Surrogate-model predictions

monoclinic HfO2 (P21/c, no. 14), iron substitutional on hafnium complexed with a nitrogen substitutional on oxygen | ML-estimated DFT-HSE06 (remark: shallow levels aren't counted) | (5+/4+) defect level above the top of the valence band 0.28 eV
4H-SiC, gallium substitutional on carbon complexed with a vanadium substitutional on silicon | estimated DFT-HSE06 (remark: shallow levels aren't counted) | (-/2-) defect level above the top of the valence band 2.92 eV